# Surrogate-model predictions for known or invented materials (not calculations)

ML-HSEsol, of the electrons alone, at long wavelengths run on MgBiSeBr (space group Pmc2₁, No. 26) finished: birefringence = 0.77
ML-HSE06, of the electrons alone, at long wavelengths run on Hg3W2O9 (space group P21/m) finished: birefringence = 0.16
ML-HSE run on K2Sn(NH2)6 (space group R-3) finished: birefringence = 0.04
ML-r2SCAN, of the electrons alone, at long wavelengths run on TlAs3S5 (space group P21/c) finished: birefringence = 0.37
ML-r2SCAN+U and HSE06 run on Sr₂Co₄Si₂As₆O₁₉ (space group P4̄2₁m, No. 113) finished: birefringence = 0.03
ML-HSE06, of the electrons alone, at long wavelengths run on AcAsO₄ (space group P2₁/c, No. 14) finished: birefringence = 0.05
ML-HSE run on Sr₇H₁₂F₂ (space group C2, No. 5) finished: birefringence = 0.01
ML-r2SCAN+U and HSE06 run on Mn₂SiNi₂Ge₃O₁₂ (space group R3̄, No. 148) finished: birefringence = 0.01
ML-r²SCAN run on MgC₂O₂N₂ (space group R3̄c, No. 167) finished: birefringence = 0.45
ML-r2SCAN, of the electrons alone, at long wavelengths run on Ba₂BiTaO₆ (space group C2/m, No. 12) finished: birefringence = 0.02
ML-HSE run on CaAlSi₅O₂N₇ (space group P1, No. 1) finished: birefringence = 0.04
ML-r²SCAN run on Fe₉Si₂O₁₆(BO₃) (space group Cm, No. 8) finished: birefringence = 0.09
ML-r²SCAN run on BiZrTaO₆ (space group P3̄1c, No. 163) finished: birefringence = 0.08
ML-HSE run on Pb4S3Se (space group R3m) finished: birefringence = 0.04
ML-HSE run on Pb₂BiFeS₅ (space group Pnma, No. 62) finished: birefringence = 0.16
ML-HSE run on BaSrPdSe3 (space group Imm2) finished: birefringence = 0.55